{"formula": "fluorite ThO2(111)/cubic Si(100) interface, coincidence cell 4", "xc": "ML-r²SCAN+rVV10 with HSE06 band edges", "valence offset (film less substrate) [eV]": -3.6}
{"formula": "Zr3Pd7", "sg": "Pm-3m", "xc": "ML-DFT-HSE06", "estimated band gap [eV]": 0.0}
{"formula": "Sr(001) in contact with anti-CdI2-structured Ta2C(01−11)", "xc": "ML-r²SCAN+rVV10", "remark": "this method failed a lab check", "work of separation [J/m²]": 1.6}
{"formula": "Ca3(BO3)As", "sg": "P6_3/mmc", "case": "at 300 K", "xc": "ML-DFT-r2SCAN", "isotopically pure lattice thermal conductivity [W/(m K)]": 3.2}
{"formula": "AsSbO5", "sg": "P2_12_12_1", "case": "neutral missing As atom (v_{As}), As-rich", "xc": "ML-DFT-r2SCAN", "formation energy [eV]": 9.4}
{"formula": "amorphous Ti88Al12 oxynitride with 18% N", "xc": "ML-r²SCAN+rVV10", "remark": "a learned potential made the glass", "formation energy [eV/atom]": -2.9}
{"formula": "glassy Te-Se-Sb-Ge (30 at.% Se, 13 at.% Sb and 8 at.% Ge, balance Te)", "xc": "ML-r²SCAN with HSE06's shift", "remark": "a learned potential made the glass; this method failed a lab check", "estimated Tauc gap [eV]": 0.8}
{"formula": "SrAg6Sn4Pt6Au10", "sg": "C2/c", "xc": "ML-DFT-r2SCAN", "plasma frequency [eV]": 3.9}
{"formula": "glassy silicon zirconium yttrium oxide (Si0.44Zr0.4Y0.16O1.92)", "xc": "ML-r²SCAN+rVV10", "remark": "a learned potential made the glass", "Young's modulus [GPa]": 96}
{"formula": "Pd3Sn2Sb", "sg": "Pnma", "xc": "ML-r²SCAN+rVV10", "plasma frequency [eV]": 5.0}
{"formula": "Cs2CePa2Se6", "sg": "C2/m", "xc": "ML-DFT-HSE06", "estimated band gap [eV]": 0.3}
{"formula": "InP(110) covered by LaRu2", "xc": "ML-r²SCAN with HSE06 band edges", "remark": "this method failed a lab check", "electron barrier [eV]": 0.2}
{"formula": "K2NpPuS4", "sg": "P2/m", "xc": "ML-r²SCAN+rVV10", "hole mass [m_e]": 1.1}
{"formula": "CaTe3O8", "sg": "C2/c", "xc": "ML-r²SCAN+rVV10", "mean electron effective mass [electron masses]": 0.9}
{"formula": "LiNbF6", "sg": "R-3", "case": "interstitial F (F_{i})", "xc": "ML-DD-RSH-CAM", "remark": "further charges may be stable", "transition level above valence band (0/-1) [eV]": 5.9}
{"formula": "CaF2", "sg": "Fm-3m", "case": "Pm on Ca's site", "xc": "ML-DFT-HSE06", "remark": "further charges may be stable; 4f levels left out", "transition level above valence band (+1/0) [eV]": 8.4}
{"formula": "InAlAs2(001) covered by NbIr", "xc": "ML-r²SCAN with HSE06 band edges", "remark": "this method failed a lab check", "electron barrier [eV]": 0.5}
{"formula": "gold in platinum at 850 K", "xc": "ML-DFT-r2SCAN", "free energy of segregation to grain boundaries [eV]": -0.1}
{"formula": "K0.5Na0.5Ta0.5Sb0.5O3/KTaO3 on Ba0.5Sr0.5TiO3(001)", "xc": "an ML model of a dielectric-dependent hybrid with spin–orbit coupling", "remark": "this method failed a lab check", "electron barrier from the first layer into the second [eV]": -1.1}
{"formula": "ZrGe", "sg": "P213", "case": "(110) surface", "xc": "ML-DFT-r2SCAN", "surface energy [J/m²]": 1.2}
{"formula": "BaSr2Sb2O8(10-17)", "sg": "R-3m", "xc": "ML-DFT-r2SCAN", "ionization potential [eV]": 6.0}
{"formula": "amorphous Si25Ge12Sb9Ga36S18", "xc": "an ML model of a learned potential", "density [g/cm³]": 4.2}
{"formula": "hexagonal Re(10-10) on top of monazite-type LaVO4(010)", "xc": "ML-r²SCAN+rVV10", "remark": "this method failed a lab check", "work of separation [J/m²]": 1.4}
{"formula": "NaVO3", "sg": "Pbcm", "case": "(120) surface", "xc": "ML-DFT-r2SCAN", "surface energy [J/m²]": 0.4}